{"formula": "Ta2W3Sn2", "sg": "No. 2", "xc": "ML-r2SCAN meta-GGA", "DFT+SOC formation energy [eV/atom]": 0.05}
{"formula": "Mn3FeIr2", "sg": "No. 38", "xc": "ML-r2SCAN meta-GGA", "−ε′/ε″ (633 nm)": 0.00}
{"formula": "BaZn2V2O8", "sg": "P-3", "xc": "ML-r2SCAN meta-GGA", "maximum IR mode intensity [km/mol]": 5355}
{"formula": "CrZn6Sb", "sg": "P4/mmm", "xc": "ML-r2SCAN meta-GGA", "remark": "probably metallic, and in good metals electrons carry most of the heat", "amorphous limit of the lattice thermal conductivity [W m-1 K-1]": 0.703}
{"formula": "LaPdZn3", "sg": "No. 193", "xc": "ML-r2SCAN meta-GGA", "imaginary part of the dielectric constant due to interband transitions at 1 eV": 43.7}
{"formula": "AuHf2In3", "sg": "Cmmm", "case": "(001) surface", "xc": "ML-r2SCAN meta-GGA", "directionally averaged tensile surface stress [N/m]": 1.88}
{"formula": "Sc5ZnAl2", "sg": "No. 140", "xc": "ML-r2SCAN meta-GGA", "E_coh [eV/atom]": 3.90}
{"formula": "La7Zn31Pd39Au2", "sg": "Amm2", "xc": "ML-r2SCAN meta-GGA", "transverse sound velocity [km s⁻¹]": 2.00}
{"formula": "YTi2Cr", "sg": "No. 40", "xc": "ML-r2SCAN meta-GGA", "reflectance at 550 nm [%]": 53.6}
{"formula": "Ca2IrPdN", "sg": "No. 123", "xc": "ML-r2SCAN meta-GGA", "Poisson's ratio (μ)": 0.307}
{"formula": "SrAu2Al2(112)", "sg": "No. 129", "xc": "ML-r2SCAN meta-GGA", "directionally averaged tensile surface stress [N/m]": 0.78}
{"formula": "Zr4AgTa3", "sg": "No. 123", "xc": "ML-r2SCAN meta-GGA", "average imaginary part of the interband relative permittivity (800–2500 nm)": 48.6}
{"formula": "Y2Ge", "sg": "No. 189", "xc": "ML-r2SCAN meta-GGA", "C33 [GPa]": 109}
{"formula": "BaZn3ScGaS7", "sg": "No. 186", "xc": "ML-r2SCAN meta-GGA", "highest piezoelectric d constant for shear deformation [pC/N]": 6.4}
{"formula": "Tl3Sb2Cl9", "sg": "No. 14", "xc": "ML-r²SCAN+rVV10 shifted to the HSE06 gap", "Δn(589 nm)": 0.034}
{"formula": "La4C3", "sg": "No. 220", "xc": "ML-r2SCAN meta-GGA", "highest longitudinal piezoelectric coefficient g [mV m/N]": 71}
{"formula": "Ti3Ru4Si", "sg": "No. 123", "xc": "ML-r2SCAN meta-GGA", "E_coh [eV/atom]": 6.37}
{"formula": "Ta3TiCu2Ni3Rh", "sg": "No. 1", "xc": "ML-r2SCAN meta-GGA", "product of electrical resistivity ρ and carrier mean free path λ [×10⁻¹⁶ Ω m²]": 18.0}
{"formula": "Ni2(SbO4)(OH)", "sg": "No. 15", "xc": "ML-r²SCAN + spin-orbit coupling", "r2SCAN gap with SOC [eV]": 1.35}
{"formula": "YbMnSi2O7", "sg": "No. 149", "xc": "ML-r²SCAN+U", "volume magnetization μ0M [T]": 0.351}
{"formula": "ZrCoGeH", "sg": "No. 129", "xc": "ML-r2SCAN meta-GGA", "E_coh [eV/atom]": 4.67}
{"formula": "CaYAu4", "sg": "No. 38", "xc": "ML-r2SCAN meta-GGA", "reflectance at 550 nm [%]": 53.5}
{"formula": "HfPd9Bi2", "sg": "No. 123", "xc": "ML-r2SCAN meta-GGA", "Re(ε) at 633 nm": 2.2}
{"formula": "LiMo2AsS3", "sg": "No. 60", "case": "temperature: 300 K", "xc": "ML-r²SCAN+rVV10", "lattice contribution to the thermal diffusivity [mm²/s]": 7.0}
{"formula": "film of trigonal discandium carbide (0001) on half-Heusler yttrium platinum antimonide (110), coincidence cell 2", "xc": "ML-r²SCAN+rVV10", "shortest film–substrate distance [Å]": 2.76}
{"formula": "Nb2NiAl3", "sg": "P63/mmc", "xc": "ML-r2SCAN meta-GGA", "reflectance trough wavelength [nm]": 531}
{"formula": "HfZn11InIrRh3", "sg": "No. 123", "xc": "ML-r2SCAN meta-GGA", "imaginary part of the dielectric constant due to interband transitions at 0.75 eV": 47.6}
{"formula": "C6S2H4", "sg": "No. 14", "xc": "ML-r²SCAN + spin-orbit coupling", "r2SCAN gap with SOC [eV]": 2.57}
{"formula": "Bi2Mg4In3Ga", "sg": "P2", "xc": "ML-r2SCAN meta-GGA", "reflectance at 633 nm [%]": 72.2}
{"formula": "Zn2In2Sn", "sg": "No. 15", "xc": "ML-r2SCAN meta-GGA", "estimated Eg^SOC [eV]": 0.00}
{"formula": "ScMo2Ru10", "sg": "No. 71", "xc": "ML-r2SCAN meta-GGA", "largest site-resolved magnetic moment [Bohr magnetons]": 0.369}
{"formula": "Y4AsNS2", "sg": "P2/m", "xc": "ML-r2SCAN meta-GGA", "volume-normalized absorption cross section of a small nanosphere in water (700–1350 nm) [μm²/μm³]": 20.4}